Estimates, from a fitted model

ML-estimated elastic stiffness constant C33 [GPa]:
Br1 Cd1 F1 | 42
Cd1 Cl1 F1 | 59
As0.94P0.06 | 55
I3 O12 Pr1 | 80
AuC6 | 140
Mg<sub>0.97</sub>Sn<sub>0.03</sub>H<sub>2</sub>O<sub>2</sub> | 50
SbF<sub>5</sub> (antimony pentafluoride) | 57
As1 Ga1 Nb1 O8 Sb1 | 120
PtSe | 230
Al4 Gd1 | 150
Mn0.08Al0.92F3 | 140
NiN6 | 60
Cl1 I1 Zn1 | 23
Sb1 Te3 Tl3 | 30
Sn<sub>0.82</sub>Ni<sub>0.18</sub>O<sub>2</sub> | 420
Ca1 Mn1 O2 | 220